# ML estimates for known or invented materials

With ML-r2SCAN+rVV10, we obtain for the (31-1) surface of Ag3Pb2Cl7 (space group Cm) a specific surface energy of 0.35 J/m2. Calculations on the (11-20) face of Be1 Ge1 O3 (space group No. 185) with ML-r2SCAN yield a specific surface energy of 0.97 J/m2.